Machine-learning estimates, not calculations

bixbyite In2O3 (Ia-3, cubic), substitutional La impurity at the In site neighboring an interstitial Cu atom / estimated HSE06 / binding energy (positive if they attract) (La_In(0) + Cu_i(+1) → La_In–Cu_i(+1)) 0.22 eV
zircon (ZrSiO4), substitutional As impurity at the Si site neighboring a Si-site vacancy / ML-estimated HSE06 / binding energy (positive if they attract) (As_Si(+1) + v_Si(0) → As_Si–v_Si(+1)) 0.1 eV
β-Ga2O3 (C2/m, monoclinic), substitutional Zn impurity at the Ga site neighboring an interstitial vanadium atom / ML-predicted HSE06 / binding energy (positive if they attract) (Zn_Ga(-1) + vanadium_i(+1) → Zn_Ga–vanadium_i(0)) 0.73 eV
α-quartz SiO2 (P3221), F on O's site next to interstitial K / ML-predicted HSE06 / binding energy (positive if they attract) (F_O(+1) + K_i(+1) → F_O–K_i(+2)) -0.86 eV
diamond-cubic Ge (Fd-3m), Cl on Ge's site next to N on Ge's site / ML-HSE06 / binding energy (positive if they attract) (Fermi level at the valence band's top) 2.29 eV
zinc-blende GaAs (F-43m), Al on Ga's site next to Be on Ga's site / ML-HSE06 / binding energy (positive if they attract) (Al_Ga(0) + Be_Ga(-1) → Al_Ga–Be_Ga(-1)) -0.02 eV
zincite (ZnO), substitutional Na impurity at the Zn site neighboring an interstitial Na atom / ML-estimated HSE06 / binding energy (positive if they attract) (Fermi level at mid-gap) 0.74 eV
4H-SiC (P63mc, hexagonal), substitutional Al impurity at the Si site neighboring a substitutional Cl impurity at the C site / ML-predicted HSE06 / binding energy (positive if they attract) (between neutral defects) 3.68 eV
zinc-blende InP, substitutional O impurity at the P site neighboring an interstitial C atom / surrogate HSE06 / binding energy (positive if they attract) (O_P(+1) + C_i(0) → O_P–C_i(+1)) 1.3 eV
wurtzite GaN (P63mc, hexagonal), interstitial Cu atom neighboring an interstitial Fe atom / ML-HSE06 / binding energy (positive if they attract) (between neutral defects) 0.88 eV
cubic C (Fd-3m, cubic), substitutional Al atom neighboring an interstitial Mn atom / estimated HSE06 / binding energy (positive if they attract) (Al_C(-1) + Mn_i(+2) → Al_C–Mn_i(+1)) 3.21 eV
rutile TiO2 (P42/mnm), Ga on Ti's site next to Sc on Ti's site / ML-HSE06 / binding energy (positive if they attract) (Ga_Ti(0) + Sc_Ti(+1) → Ga_Ti–Sc_Ti(+1)) 0.51 eV
hexagonal BN, B antisite on the N site neighboring a substitutional Re impurity at the B site / estimated HSE06 / binding energy (positive if they attract) (Fermi level at the conduction band's bottom) 1.63 eV
diamond cubic Si (Fd-3m), Pd on Si's site next to interstitial C / ML-predicted HSE06 / binding energy (positive if they attract) (Pd_Si(+1) + C_i(0) → Pd_Si–C_i(+1)) 1.42 eV
bixbyite Sc2O3, substitutional Sn impurity at the Sc site neighboring an interstitial H atom / surrogate HSE06 / binding energy (positive if they attract) (Sn_Sc(-1) + H_i(-1) → Sn_Sc–H_i(-2)) -0.09 eV
alpha-Al2O3, substitutional Mg impurity at the Al site neighboring a substitutional Si impurity at the O site / ML-predicted HSE06 / binding energy (positive if they attract) (Mg_Al(-1) + Si_O(+6) → Mg_Al–Si_O(+5)) 3.25 eV